Q: What does ML-DFT-r2SCAN give for Rh3Ni4Mg in R-3m, #166?
A: The Q_LSP (−ε′/ε″) at 633 nm is 0.53.

Task: estimate the ML-r²SCAN+rVV10 result for FeGe8Ru in Pmm2, #25.
Answer: Q_LSP (−ε′/ε″) at 633 nm 0.02

Q: What does ML-DFT-r2SCAN give for TiV2Pd2 in I4/mmm, #139?
A: The Q_LSP (−ε′/ε″) at 633 nm is 0.08.

Task: estimate the ML-DFT-r2SCAN result for Cu2Co2MnCaHF in P4mm, #99.
Answer: Q_LSP (−ε′/ε″) at 633 nm 0.10